Estimates for ideal, clean interfaces

Formula & Theory & Remark & Ideal work of separation [J m-2] \\
\hline
cubic YMg(110)/monoclinic PbTi3O7(100) & ML-predicted r2SCAN+rVV10 & this method failed a lab check: work of separation & 2.99 \\
TiSi2(021) [Cmcm]/orthorhombic Zr2Se(100) & ML-predicted r2SCAN+rVV10 & - & 2.39 \\
tetragonal TaO2(100)/rhombohedral Ti5Al2C3(0001) & ML-predicted r2SCAN+rVV10 & - & 3.23 \\
P4/mmm FePt(101) on P4/mmm CuAu(110) & ML-predicted r2SCAN+rVV10 & - & 2.99 \\
hexagonal Ta2AlC(0001)/trigonal CaMg2Sb2(0001) & ML-predicted r2SCAN+rVV10 & this method failed a lab check: work of separation & 2.17 \\
C2 Ni5Ge3(110) on P63/mmc Er(10-10) & ML-predicted r2SCAN+rVV10 & - & 3.69 \\
Ir(111)/B-terminated ScB2(11−21) interface & ML-predicted r2SCAN+rVV10 & this method has passed no lab check, and failed one on pairs that react & 5.27 \\
hexagonal YGa2(0001)/CrSi2-type TaGe2(0001) & ML-predicted r2SCAN+rVV10 & - & 2.76 \\